## SiO2 (110) [I-42d] on Al4SiC4 (10-10)
ML-r2SCAN+rVV10 with HSE06 band edges results
valence offset (film less substrate): -4.1 eV

## Pnma Sb2S3(101) on Cmcm BaZnOS(110)
ML-r2SCAN+rVV10 with HSE06 band edges results
valence offset (film less substrate): -0.1 eV

## AlAs (110) on rhombohedral Ga2O3 (0001)
ML-r2SCAN+rVV10 with HSE06 band edges results
valence offset (film less substrate): 3.1 eV

## F-43m SiGe(110) on Pnma Sb2S3(100)
ML-r2SCAN+rVV10 with HSE06 band edges results
valence offset (film less substrate): 1.1 eV